# Predictions of a model fitted to DFT for materials that may not exist

Task: estimate the ML-r2SCAN+rVV10 result for amorphous Si83Sr10La7 oxide (remark: a learned potential made the glass).
Answer: per-atom formation energy -3.08 eV atom⁻¹

Task: estimate the ML-r2SCAN+rVV10 result for melt-quenched amorphous B19C61Fe20 (density 3.674 g/cm³) (remark: a learned potential made the glass).
Answer: per-atom formation energy 0.50 eV atom⁻¹

Q: What does ML-r2SCAN+rVV10 give for amorphous Si86Al14 oxynitride with 43% N (remark: a learned potential made the glass)?
A: The per-atom formation energy is -2.07 eV atom⁻¹.

Q: What does ML-r2SCAN+rVV10 give for melt-quenched amorphous Nb0.85P0.15O2.5 (remark: a learned potential made the glass)?
A: The per-atom formation energy is -2.76 eV atom⁻¹.

Task: estimate the ML-DFT-r2SCAN result for amorphous Zr49Ca51 (remark: a learned potential made the glass).
Answer: per-atom formation energy 0.23 eV atom⁻¹

Q: What does ML-DFT-r2SCAN give for amorphous Fe56Co25Al12B7 (remark: a learned potential made the glass)?
A: The per-atom formation energy is -0.01 eV atom⁻¹.

Q: What does ML-r2SCAN+rVV10 give for amorphous Sr43Ta38Al19 oxynitride with 10% N (remark: a learned potential made the glass)?
A: The per-atom formation energy is -3.04 eV atom⁻¹.

Task: estimate the ML-DFT-r2SCAN result for amorphous B83Si17 (remark: a learned potential made the glass).
Answer: per-atom formation energy 0.14 eV atom⁻¹

Q: What does ML-r2SCAN+rVV10 give for melt-quenched amorphous Hf0.92Si0.08OxNy (N/(N+O) = 0.5) (remark: a learned potential made the glass)?
A: The per-atom formation energy is -2.64 eV atom⁻¹.

Task: estimate the ML-r2SCAN+rVV10 result for amorphous Bi61Ga39 oxide (remark: a learned potential made the glass).
Answer: per-atom formation energy -1.54 eV atom⁻¹

Task: estimate the ML-DFT-r2SCAN result for a-Mo55W45 (remark: a learned potential made the glass).
Answer: per-atom formation energy 0.38 eV atom⁻¹

Q: What does ML-r2SCAN+rVV10 give for amorphous S70K30 oxide (remark: a learned potential made the glass)?
A: The per-atom formation energy is -1.94 eV atom⁻¹.